Predictions of a model fitted to DFT for known or invented materials (not simulated directly):

amorphous barium hafnium oxide (Ba$_{0.53}$Hf$_{0.47}$O$_{1.47}$) by ML-r2SCAN with HSE06's shift (remark: a learned potential made the glass; this method failed a lab check) → estimated E$_g$ (Tauc) 5.02 eV
amorphous hafnium barium oxide (Hf$_{0.58}$Ba$_{0.42}$O$_{1.58}$) by ML-r2SCAN with HSE06's shift (remark: a learned potential made the glass; this method failed a lab check) → estimated E$_g$ (Tauc) 5.28 eV
amorphous Sb59Hf41 oxynitride with 41% N by ML-r2SCAN with HSE06's shift (remark: a learned potential made the glass; this method failed a lab check) → estimated E$_g$ (Tauc) 2.79 eV
amorphous Ni70Ta16Zn14 oxide by ML-r2SCAN with HSE06's shift (remark: a learned potential made the glass; this method failed a lab check) → estimated E$_g$ (Tauc) 4.18 eV
amorphous silicon potassium magnesium oxide (Si$_{0.73}$K$_{0.23}$Mg$_{0.04}$O$_{1.615}$) by ML-r2SCAN with HSE06's shift (remark: a learned potential made the glass; this method failed a lab check) → estimated E$_g$ (Tauc) 6.39 eV
amorphous hafnium aluminum tantalum oxide (Hf$_{0.57}$Al$_{0.26}$Ta$_{0.17}$O$_{1.955}$) by ML-r2SCAN with HSE06's shift (remark: a learned potential made the glass; this method failed a lab check) → estimated E$_g$ (Tauc) 5.05 eV
amorphous Se-Sb-P (6 at.% Sb and 4 at.% P, balance Se) by ML-r2SCAN with HSE06's shift (remark: a learned potential made the glass; this method failed a lab check) → estimated E$_g$ (Tauc) 1.38 eV
amorphous TaON (29.7 at.% Ta, 62.6 at.% O and 7.7 at.% N) by ML-r2SCAN with HSE06's shift (remark: a learned potential made the glass; this method failed a lab check) → estimated E$_g$ (Tauc) 4.00 eV
amorphous Zr-Ge-Hf-O (cation ratio Zr:Ge:Hf = 60:32:8) by ML-r2SCAN with HSE06's shift (remark: a learned potential made the glass; this method failed a lab check) → estimated E$_g$ (Tauc) 5.18 eV
amorphous Cu78Si22 oxide by ML-r2SCAN with HSE06's shift (remark: a learned potential made the glass; this method failed a lab check) → estimated E$_g$ (Tauc) 3.52 eV
amorphous Nb90Zr10 oxide by ML-r2SCAN with HSE06's shift (remark: a learned potential made the glass; this method failed a lab check) → estimated E$_g$ (Tauc) 4.16 eV
amorphous Si-Na-Zr-O (cation ratio Si:Na:Zr = 78:11:11) by ML-r2SCAN with HSE06's shift (remark: a learned potential made the glass; this method failed a lab check) → estimated E$_g$ (Tauc) 6.08 eV